Compound; Symmetry; Method; Maximum plasma frequency [eV]
B3In2Ir3MgPd6; Cmmm; ML-DFT (r2SCAN); 4.17
HfSc2Be3Al6Co; I4mm; ML-DFT (r2SCAN); 3.62